Task: estimate the ML-r2SCAN result for NaLu2F7 [No. 166].
Answer: formation energy from the elements -3.92 eV/atom

Task: estimate the ML-r2SCAN+rVV10 result for Zn2Pb2I3Cl5 [I4/m].
Answer: formation energy from the elements -1.13 eV/atom